| crystal | space group | case | functional | remark | result |
|---|---|---|---|---|---|
| hexagonal HfCo3Ga2 | P63/mmc | (10-10)-oriented surface | ML-DFT (r2SCAN) | - | work function φ 4.53 eV |
| tetragonal Al4SnSb2Se | I-42m | - | ML-HSE06+D3 | - | enthalpy of formation -0.22 eV per atom |
| cubic Cu3NbSe4(110)/cubic ZnS(110) interface | - | - | ML-r²SCAN+rVV10 with HSE06 band edges | - | hole barrier from the film into the substrate 1.21 eV |
| two-layer AlNH3F3 slab | - | - | ML-r²SCAN+rVV10 | this method failed a lab check | ideal work of separation 0.575 J/m² |
| double perovskite CaFeTi2O6 | - | O vacancy migration, ion charge: -2, path: the easiest | ML-r²SCAN on a learned potential's paths | - | diffusion barrier 0.76 eV |
| InxGa1−xSb (x = 0.25)/AlxGa1−xSb (x = 0.5) interface on In0.5Ga0.5As(001) | - | - | ML-HSE06 + SOC | this method failed a lab check | hole barrier from the first layer into the second layer 0.32 eV |
| monoclinic MnCoPdSi | C2 | - | ML-DFT (r2SCAN) | - | bulk modulus B0 174 GPa |
| trigonal Ga4Hg3Te3As4Se7 | P3m1 | - | ML-DFT (r2SCAN) | - | ion-clamped dielectric constant (r²SCAN) 10.8 |
| orthorhombic YSb3PtSe5 | Pmm2 | - | ML-r²SCAN+rVV10 | - | average linear thermal expansion coefficient at 300 K 11.9 ppm/°C |
| monoclinic potassium dititanate (K2Ti2O5) | C2/m | (001)-oriented surface | ML-DFT (r2SCAN) | - | valence band maximum below the vacuum level 5.34 eV |
| Mo | Im-3m | dilute Pt solute | ML-DFT (r2SCAN) | - | E_sol relative to the pure solute element 0.33 eV |
| Ba3Fe2H12 | P4/nmm | - | ML-DFT (r2SCAN) | - | predicted Eg 0.98 eV |
| cubic platinum (Pt) | Im-3m | dilute-limit Er incorporation | ML-DFT (r2SCAN) | - | E_sol relative to the pure solute element -4.08 eV |
| BaTiO3/NaTaO3 interface on AgNbO3(001) | - | - | an ML model of a dielectric-dependent hybrid + SOC | this method failed a lab check | hole barrier from the first layer into the second layer 0.59 eV |
| triclinic BaMnSn2F8 | P-1 | - | ML-r²SCAN+U | without LO-TO splitting | highest phonon wavenumber at q = 0 (without LO–TO splitting) 438 cm^-1 |
| a-Ge0.46B0.41Zr0.13O1.795 | - | - | ML-r²SCAN+rVV10 | a learned potential made the glass | Young's modulus 46.1 GPa |